A machine-learned model estimated all of the following values to approximate the stated functional; they are not calculations or measurements. Some random noise has been added.

The ML-predicted DFT-HSE06 prediction for the binding energy (positive if they attract) (between neutral defects) of a F_i-S_i pair in monoclinic gallium(III) oxide is 2.5 eV.
For a layer of copper(001) on a substrate of tantalum disilicide (0001) with 2.5 atoms/nm² of C sandwiched between them (remark: this method has passed no lab check, and failed one on pairs that react), ML-predicted r²SCAN+rVV10 gives the relaxed work of adhesion as 3.0 J m⁻².
Result for an extra vanadium atom between lattice sites located at the silicon(111)/ZrCu₅ (relaxed from COD 1524372) boundary (remark: an idealized interface), ML-predicted DFT-r2SCAN level, segregation energy per atom (most stable interface position minus a position inside the semiconductor): -1.7 eV.
With ML-predicted DFT-HSE06, the total cluster binding energy for the vacancy-centred In2As2V cluster in diamond cubic Si (Fd-3m) (remark: all defects neutral) is 6.5 eV.
The predicted dopant segregation energy (best interface site relative to the semiconductor interior, negative if the interface is preferred) for Sc at an interstitial site at the junction of calcium and silicon(111) (remark: an idealized interface), using ML-predicted DFT-r2SCAN, is -1.8 eV.
For a Mn–Si defect pair (Mn<sub>Ga</sub>–Si<sub>Ga</sub>) in GaP, the pair binding energy (neutral defects, isolated defects minus complex) at the ML-predicted DFT-HSE06 level of theory is about 0.16 eV.
When the IrGe (MnP type)/SiGe(110) heterointerface hosting a single P atom replacing Si (remark: an idealized interface) is treated with ML-predicted DFT-r2SCAN, the interface segregation energy (lowest-energy interface site minus semiconductor bulk site) is -1.0 eV.
[ML-predicted DFT-HSE06] The association energy for neutral defects (> 0 is attractive) for a defect pair of a C substitutional and a Re substitutional in diamond cubic Si is 0.6 eV.
Density functional theory with ML-predicted r²SCAN+rVV10 puts the interfacial work of separation for the interface between gallium(010) and WSi-terminated pentatungsten trisilicide (110) containing 0.57 ML of O (remark: this method has passed no lab check, and failed one on pairs that react) at 2.5 J m⁻².
We report the ML-predicted DFT-r2SCAN segregation energy (negative when the best interface site is more stable than a site inside the semiconductor) for the Ni₃Ge/germanium(110) heterointerface hosting the W_i defect (remark: an idealized interface) as -3.15 eV.
For the (Ba_{Ge}–Br_{Si}) defect complex in zincblende Si0.5Ge0.5 (F-43m, alloy in an ordered configuration), ML-predicted DFT-HSE06 gives the binding energy of the complex (neutral defects, isolated defects minus complex) as 3.46 eV.
The ML-predicted r²SCAN+rVV10 data give the interfacial work of separation (both surfaces relaxed, impurity retained by the one that binds it more strongly) for the copper(111)/molybdenum dioxide (-101) boundary decorated with 3.7 Si atoms per square nanometre (remark: this method has passed no lab check, and failed one on pairs that react) as 1.4 J m⁻².
In ML-predicted DFT-r2SCAN, the film-substrate work of separation (including relaxation, with the impurity remaining on the surface where it is more stable) associated with the rhenium(0001)/magnesium tungstate (-111) interface after the addition of a sheet density of 6.0e14 Mg atoms per cm² (remark: not checked against measurements) is about 1.3 J m⁻².
Based on ML-predicted r²SCAN+rVV10, the relaxed film-substrate work of separation for rhodium(001) in contact with zinc gallate (001) across an interface containing 8.7 atoms/nm² of Al (remark: this method failed a lab check: a work of adhesion's change between two substrates) is estimated at 2.7 J m⁻².
